Surrogate-model predictions

Cmcm V2B3(010) on Fm-3m Au(110)
functional: surrogate r2SCAN+rVV10
work of separation: 3.83 J/m²